Surrogate-model predictions

zinc-blende AlAs, nearest-neighbour pair of one Mn atom in an interstitial position and the C interstitial by ML-estimated HSE06 (remark: shallow levels aren't counted) -> transition level above valence band (+1/0) 0.91 eV
fluorite CeO2, substitutional Cd on the Ce sublattice paired with Ga replacing an O atom by surrogate HSE06 -> binding energy of the +5 complex 1.66 eV
bixbyite In2O3, Re in interstitial configuration in the +5 charge state by ML-HSE06 -> long-range migration barrier 1.71 eV
2H-AlN, O on N's site next to interstitial K by ML-predicted HSE06 -> pair binding energy (O_N(-1) + K_i(+1) → O_N–K_i(0)) 1.43 eV
crystalline InGaZnO4, with Ga and Zn ordered in rows, single Si atom replacing Ga and the In monovacancy on neighbouring sites by estimated HSE06 (remark: shallow levels aren't counted) -> -1/-2 level, VBM-referenced 1.24 eV
monoclinic HfO2, Ni_Hf substitution next to a Be atom at an interstitial site by estimated HSE06 -> energy gain upon Ni_Hf(-1) + Be_i(+2) → Ni_Hf–Be_i(+1) 1.33 eV
α-Al2O3, C on the O sublattice adjacent to a single Al vacancy by ML-HSE06 (remark: shallow levels aren't counted) -> transition level above valence band (+5/+3) 1.12 eV
rutile GeO2 (P42/mnm), Ca_Ge-Ca_Ge pair by ML-predicted HSE06 (remark: shallow levels aren't counted) -> location of ε(-2/-3) above the valence band edge 2.1 eV
zinc-blende ZnS, Pd interstitial carrying total charge 0 by ML-estimated HSE06 -> migration enthalpy 0.59 eV
CaF2 (Fm-3m), Ca-site Si with an adjacent Ca vacancy in the -2 charge state, fluorite-type by ML-HSE06 -> migration barrier 1.78 eV
α-SnO (P4/nmm), Sr_Sn-Y_Sn complex by estimated HSE06 -> neutral-state association energy -0.02 eV
CoSi2 (Fm-3m), Na_Si + V_Si complex, fluorite-type by estimated r2SCAN -> activation energy for migration 2.12 eV
bixbyite Y2O3, O monovacancy adjacent to substitutional Ta on the Y site by ML-predicted HSE06 (remark: shallow levels aren't counted) -> +4/+3 level relative to the VBM 2.49 eV
β-Ga2O3, calcium replacing a gallium atom paired with a Sn_Ga substitution by ML-HSE06 -> complex binding energy for total charge +1 0.14 eV
rock-salt MgO, B_Mg-Ni_i pair by ML-HSE06 -> E_B (neutral) 1.8 eV
4H-SiC, silver substituting for carbon next to nitrogen substituting for silicon by ML-HSE06 (remark: shallow levels aren't counted) -> distance of the 0/-1 level below the conduction band 1.51 eV
tetragonal SrTiO3, Zn-on-Ti substitution adjacent to Mg on the Ti sublattice by estimated HSE06 (remark: shallow levels aren't counted) -> depth of the 0/-2 level below the CBM 2.53 eV
B4 ZnO, N_i interstitial beside an extra, interstitial K atom by surrogate HSE06 (remark: shallow levels aren't counted) -> location of ε(+2/+1) above the valence band edge 0.57 eV
wurtzite GaN (P63mc), vacancy left by a missing Ga atom paired with the Ga monovacancy at nearest-neighbour distance by surrogate HSE06 -> binding energy (positive if they attract) (v_Ga(-2) + v_Ga(-1) → v_Ga–v_Ga(-3)) 0.09 eV
cubic BAs, Cl_i-F_i pair by ML-predicted HSE06 -> defect-pair binding energy for Cl_i(-1) + F_i(-1) → Cl_i–F_i(-2) 0.21 eV
wurtzite BeO (P63mc), substitutional S on the O sublattice next to a Zn atom occupying a Be site by estimated HSE06 -> binding energy, neutral complex from neutral partners 0.39 eV
hexagonal La2O3, Ag occupying one La site and a single Re atom replacing La on neighbouring sites by surrogate HSE06 -> binding energy of the complex formed via Ag_La(-2) + Re_La(0) → Ag_La–Re_La(-2) 0.32 eV
diamond-cubic Ge, Ag on Ge's site next to a vacancy of Ge by ML-HSE06 -> binding energy in the neutral charge state 2.13 eV
h-BN (P63/mmc), O-on-N substitution immediately neighbouring an interstitial Li atom by ML-HSE06 (remark: shallow levels aren't counted) -> +2/+1 thermodynamic level (from VBM) 2.46 eV
2H-MoS2 (P63/mmc), I substituting for S paired with the La_Mo substitutional defect at nearest-neighbour distance by ML-predicted HSE06 -> binding energy of the complex formed via I_S(+1) + La_Mo(-1) → I_S–La_Mo(0) 0.49 eV
β-Si3N4 (P63/m), Ta on Si's site next to interstitial vanadium (V, which isn't a vacancy) by ML-estimated HSE06 -> Eb (positive = bound) for Ta(Si) (q = +1) + vanadium(i) (q = +2) -> (Ta(Si)-vanadium(i)) (q = +3) -0.96 eV
LiTaO3 (R3c), As(O) diffusing via V(O) [+3], rhombohedral by ML-r2SCAN -> migration energy 2.35 eV
cuprite Cu2O, 1NN complex of the I_O substitutional defect with Ti at a site normally held by Cu by ML-estimated HSE06 -> binding energy in the neutral charge state 1.53 eV
SiGe, ordered as zinc blende (the real alloy is random), O at a site normally held by Si in the first coordination shell of B occupying one Ge site by ML-estimated HSE06 (remark: shallow levels aren't counted) -> thermodynamic +1/0 level above the valence band 0.49 eV
Si-I, silicon vacancy next to a Na_i interstitial by ML-estimated HSE06 -> energy lowering upon pairing, v_Si(0) + Na_i(+1) → v_Si–Na_i(+1) 0.53 eV
monoclinic ZrO2, Ba_Zr-P_O complex by estimated HSE06 (remark: shallow levels aren't counted) -> transition level above valence band (-1/-3) 3.31 eV
zinc-blende GaAs (F-43m), Ca_Ga-Ge_Ga pair by ML-HSE06 -> binding energy of the 0 complex 0.32 eV